ML-HSE06 + SOC predicts that the interface of zinc selenide with Ge0.71875Si0.28125, coherently strained to (001)-oriented Si0.8125Ge0.1875 (remark: this method failed a lab check) has a conduction band step from ZnSe to Si0.28125Ge0.71875 of -0.01 eV. ML-r²SCAN+U predicts that the (11-20) surface of SrBiMnFeO6 (space group R3) has a surface energy per unit area of 1.16 J/m2. ML-HSE06 + SOC gives the interface of InSb0.125As0.875 with CdTe0.25Se0.75, coherently strained to (110)-oriented GaSb (remark: this method failed a lab check) a valence band step from CdSe0.75Te0.25 to InAs0.875Sb0.125 of 0.62 eV. ML-DFT-r2SCAN gives Rh9Ir5Ga12Al4Mg9 (space group P6_3/mmc, #194) a shear modulus G of 57 GPa. ML-r²SCAN+D3 gives amorphous Sb17Ga7Se59Te17 (remark: a learned potential made the glass) an energy of formation (E_form) of -0.13 eV per atom. ML-HSE06 + SOC gives the interface of Ge0.53125Si0.46875 with ZnTe0.1875Se0.8125, coherently strained to (001)-oriented Si0.25Ge0.75 (remark: this method failed a lab check) a valence band step from ZnSe0.8125Te0.1875 to Si0.46875Ge0.53125 of 0.75 eV. ML-r²SCAN+U gives RbSbO2 (space group C2/c, #15) an electron effective mass m* of 0.82 m_e. ML-DFT-HSE06 predicts that NaSbP2O8 (space group P1, #1) has an estimated band-gap energy of 4.63 eV. ML-DFT-r2SCAN gives Ba2Ge (space group Pnma, #62) (remark: without LO-TO splitting) an ω_max(Γ) of 134 cm⁻¹. an ML model of the study of a defect (r²SCAN+rVV10, against HSE06's band edges) gives a zirconium-for-aluminum substitution in ordered In0.5Al0.5N (space group I-42d, #122) (remark: further charges may be stable) a defect formation energy (DFE) with EF at the center of the band gap, under defect-favoring growth conditions of 0.05 eV. ML-DFT-r2SCAN predicts that SnO2–Ga2O3–ZnO–In2O3 glass (46.5 mol% SnO2, 22 mol% Ga2O3, 27.7 mol% ZnO, 3.8 mol% In2O3) (remark: a learned potential made the glass) has a low-frequency dielectric constant of 13.7. ML-r²SCAN with HSE06 band edges gives ScPd on top of cadmium sulfide (000-1) (remark: this method failed a lab check) an n-type Schottky barrier of 0.18 eV.